Surrogate-model predictions

Q: What does surrogate r²SCAN+rVV10 give for a PdCoO2(01-12)/PmPo(100) stack?
A: The ideal work of separation (W_sep) is 2.12 J/m2.

Task: estimate the surrogate r²SCAN+rVV10 result for a CoPt(001)/AgGaS2(110) stack (remark: this method failed a lab check: work of separation).
Answer: ideal work of separation (W_sep) 2.53 J/m2

Task: estimate the surrogate r²SCAN+rVV10 result for a SrHg(111)/KPrTe2(0001) stack (remark: this method failed a lab check: work of separation).
Answer: ideal work of separation (W_sep) 0.57 J/m2

Q: What does surrogate r²SCAN+rVV10 give for a CrB(111)/Ni3S2(10-11) stack?
A: The ideal work of separation (W_sep) is 2.26 J/m2.

Q: What does surrogate r²SCAN+rVV10 give for a HfIr3(110)/LaRh2(111) stack?
A: The ideal work of separation (W_sep) is 3.9 J/m2.

Task: estimate the surrogate r²SCAN+rVV10 result for a TiAl(101)/AlP(110) stack (remark: this method failed a lab check: work of separation).
Answer: ideal work of separation (W_sep) 1.98 J/m2

Task: estimate the surrogate r²SCAN+rVV10 result for P4/mmm MnPt(110) on P63/mmc Hf(10-10).
Answer: ideal work of separation (W_sep) 4.29 J/m2

Q: What does surrogate r²SCAN+rVV10 give for Pm-3m BaMoO3(100) on P42/mnm GeO2(100) (remark: this method failed a lab check: work of separation)?
A: The ideal work of separation (W_sep) is 1.59 J/m2.